ML-r2SCAN gives Si2Ni3GeB6 (P2/c) an ω_p of 3.57 eV.
ML-r2SCAN gives praseodymium phosphate (PrPO4) (I4_1/amd) an isotopically pure average lattice thermal conductivity at room temperature (r2SCAN, BTE) of 13.2 W/m-K.
ML-r2SCAN+rVV10 with HSE06 band edges gives MgGa2O4(001) with a Cd(0001) overlayer an n-type barrier height of 1.22 eV.
ML-r2SCAN+rVV10 gives Cd4BeIn2S8 (I-4m2) (temperature: 300) an isotopically pure average lattice thermal conductivity at room temperature (r2SCAN, BTE) of 4.8 W/m-K.
ML-r2SCAN gives Ni12AlSb3 (P4/mmm) an estimated energy gap of 0.00 eV.
ML-r2SCAN+rVV10 predicts that a monoclinic Hf2Te(100)/tetragonal ZrO2(100) stack (remark: this method failed a lab check) has a work of separation of 1.45 J m-2.
ML-HSE06 predicts that K2SiH2F4 (C2/m) has an estimated energy gap of 8.04 eV.
ML-r2SCAN predicts that crystalline WYN2/amorphous HfO2, with 2 interfacial O atoms per nm² (remark: a learned potential made the glass; this method failed a lab check) has an effective metal work function of 3.70 eV.
ML-r2SCAN+rVV10 predicts that the (101) surface of CdBe4O5 (P21) has a surface energy per unit area of 1.38 J m-2.
ML-r2SCAN+rVV10 predicts that Na(110) on Al2O3(100) (β-gallia structure) (remark: this method failed a lab check) has a work of separation of 0.30 J m-2.
ML-r2SCAN+rVV10 with HSE06 band edges gives NaTaO3(010) with a Sn(100) overlayer an n-type barrier height of 0.43 eV.
ML-r2SCAN+rVV10 gives BaCoP (P4/nmm) an ω_p of 2.43 eV.
ML-r2SCAN+rVV10 predicts that an orthorhombic SrHfO3(001)/cubic CsF(110) stack, coincidence cell 3 (remark: this method failed a lab check) has a work of separation of 0.96 J m-2.
ML-r2SCAN+rVV10 with HSE06 band edges gives a film of tetragonal NbAs(001) on hexagonal ScAl3C3(0001) (remark: this method failed a lab check) an n-type barrier height of 0.47 eV.
an ML model of a dielectric-dependent hybrid + spin-orbit coupling predicts that the Ba0.5Sr0.5ZrO3/Sr0.5Pb0.5Zr0.5Ge0.5O3 interface (substrate: SrHf0.25Ti0.75O3(001)) (remark: this method failed a lab check) has a valence band discontinuity ΔE_v (positive if higher in the first layer) of -1.18 eV.
ML-r2SCAN+rVV10 predicts that La4IrSeS2 (P2/m) has a heat of formation of -1.96 eV/atom.
ML-r2SCAN gives the (0001) surface of HfFe2Co (R-3m) a surface energy per unit area of 2.56 J m-2.
ML-r2SCAN gives rubidium magnesium hydride (RbMgH3) (Pnma) an estimated energy gap of 3.78 eV.
ML-r2SCAN gives Hf6C4P (021) (Cmcm) a WF of 3.66 eV.
ML-r2SCAN on a learned potential's paths predicts that La vacancy hopping in La2Au3GaIn4 (P-4m2) (path: the easiest) has a migration barrier E_m of 2.82 eV.
ML-r2SCAN with HSE06 band edges predicts that Ga on Si's site in SiP2O7 (P63/m) (in the growth that favours it most) (remark: further charges may be stable) has a defect formation energy at mid-gap of -0.51 eV.
ML-r2SCAN+rVV10 gives MgZnPt5S18 (P1) a modulus of rigidity of 22.0 GPa.
ML-r2SCAN gives ScHf3Cu2 (P4mm) an estimated energy gap of 0.00 eV.
ML-r2SCAN predicts that Na2MgTe3O12 (R-3m) has an ε_∞ (r2SCAN) of 3.50.